Machine-learning estimates, not calculations

1. orthorhombic VB (010)/cubic Fe4N (100) junction: ML-r2SCAN+rVV10 interfacial work of separation 5.7 J m-2
2. cubic C (110)/tetragonal RbN3 (001) junction: ML-r2SCAN+rVV10 interfacial work of separation 1.3 J m-2
3. interface between Ce (001) and LaScO3 (010): ML-r2SCAN+rVV10 (remark: this method failed a lab check: a work of adhesion's change between two substrates) interfacial work of separation 2.2 J m-2
4. tetragonal BaS3 (001)/wolframite-type ZnWO4 (111) junction: ML-r2SCAN+rVV10 interfacial work of separation 0.4 J m-2
5. tetragonal Mo5Si3 (100)/δ-TaNi3 (010) junction: ML-r2SCAN+rVV10 interfacial work of separation 5.3 J m-2
6. cubic V3Sb (110)/tetragonal CdSnAs2 (110) junction: ML-r2SCAN+rVV10 (remark: this method failed a lab check: work of separation) interfacial work of separation 3.4 J m-2
7. α-Co2Si (001)/hexagonal Cd (0001) junction: ML-r2SCAN+rVV10 interfacial work of separation 2 J m-2
8. Pm-3m HoTl(100) on I4/mmm TiAl3(101): ML-r2SCAN+rVV10 interfacial work of separation 2.9 J m-2